To the reader: each result here is what a machine-learned model estimates the named functional would give, not a calculation or measurement. Some random noise has been added.

Our estimated r2SCAN estimate of the solute segregation energy (energy with the dopant at its preferred interface site less that with it in the semiconductor) for one Zn atom in place of a host Ge atom placed at the Sc-on-Ge(111) interface (remark: an idealized interface) is -0.72 eV.
Note on the S-on-Si substitution at the buried interface of Er3Si5-covered Si(110) (remark: an idealized interface): segregation energy (energy change on moving the dopant from inside the semiconductor to its most stable interface site) with estimated r2SCAN is about -4.33 eV.
Estimated segregation energy (best interface site versus semiconductor bulk, negative values favour pile-up) for an extra vanadium atom between lattice sites sitting between the HfSn film and the Si(001) surface (remark: an idealized interface) (estimated r2SCAN): -2.8 eV.
With estimated r2SCAN, the segregation energy (negative when the best interface site is more stable than a site inside the semiconductor) for Ru at an interstitial site located at the Si(111)/Bi boundary (remark: an idealized interface) is about -0.80 eV.
The estimated r2SCAN functional places the interface segregation energy (lowest-energy interface site minus semiconductor bulk site) for substitutional Sb on the Si site at the interface between NiSi2 and Si(110) (remark: an idealized interface) at -0.7 eV.
We consider substitutional Be on the Si site at the interface of Si(111) with an overlayer of NbAu2 (relaxed from COD 1510446) (remark: an idealized interface), for which the estimated r2SCAN dopant segregation energy (best interface site relative to the semiconductor interior, negative if the interface is preferred) is about -1.8 eV.
For Ru at an interstitial site at the interface of SiGe(001) with an overlayer of YGe (remark: an idealized interface), the interfacial segregation energy (energy at the preferred interface site, taking the semiconductor interior as zero) expected from estimated r2SCAN is -2.2 eV.
In this work, the minimum segregation energy (interface minus semiconductor interior, at the most favourable site) for one N atom in place of a host Si atom at the boundary between Si(001) and a film of W (remark: an idealized interface) at the estimated r2SCAN level is -1.8 eV.
As for interstitial Mn at the interface that Si(001) forms with NbAu2 (relaxed from COD 1510446) (remark: an idealized interface), the interfacial segregation energy with estimated r2SCAN comes out at -2.0 eV.
